Machine-learning estimates, not calculations

crystal	space group	system	theory	migration barrier [eV]
3C-SiC	No. 216	vanadium diffusing interstitially, +1 charge state	ML-HSE06	2.87
bulk 2H-MoS2	No. 194	Ta diffusing interstitially, neutral	ML-r2SCAN	1.6
tetragonal SrTiO3	No. 140	Al diffusing interstitially, +3 charge state	ML-HSE06	0.99
hexagonal La2O3	No. 164	C diffusing interstitially, +2 charge state	surrogate r2SCAN	1.31
ZrO2	P42/nmc	Se migration by the interstitial mechanism, tetragonal, charge -2	estimated r2SCAN	1.23
zincblende ZnS	No. 216	Pd diffusing interstitially, +2 charge state	ML-r2SCAN	0.84